Estimated by a model fitted to DFT

{"formula": "HoTl(100)/V(100) stack", "xc": "ML-estimated r2SCAN+rVV10", "W_sep [J/m²]": 3.17}